Estimates from a network trained on simulations for real and hypothetical materials (not simulated directly):

At the ML-r2SCAN with hybrid band edges level, amorphous Si3Sb4 on GaN (remark: a learned potential made the glass; this method failed a lab check) shows a conduction band offset (Si$_3$Sb$_4$ relative to GaN) of 0.69 eV.
According to ML-r2SCAN with hybrid band edges, an amorphous Zr$_{0.7}$Sr$_{0.3}$O$_{1.7}$/GaN gate stack (remark: a learned potential made the glass; this method failed a lab check) has a conduction band offset (Zr$_{0.7}$Sr$_{0.3}$O$_{1.7}$ relative to GaN) of 1.73 eV.
At the ML-r2SCAN with hybrid band edges level, an amorphous Al$_{0.8}$Hf$_{0.2}$O$_{1.6}$/3C-SiC gate stack (remark: a learned potential made the glass; this method failed a lab check) shows a conduction band offset (Al$_{0.8}$Hf$_{0.2}$O$_{1.6}$ relative to 3C-SiC) of 2.54 eV.
According to ML-r2SCAN with hybrid band edges, an amorphous Al$_{0.5}$Sn$_{0.5}$O$_{1.5}$N$_{0.17}$/GaN gate stack (remark: a learned potential made the glass; this method failed a lab check) has a conduction band offset (Al$_{0.5}$Sn$_{0.5}$O$_{1.5}$N$_{0.17}$ relative to GaN) of -0.11 eV.